Cr (110)/TaB (111) (CrB structure) interface | ML-r2SCAN+rVV10 (remark: this method failed a lab check) | ideal work of separation: 4.59 J/m²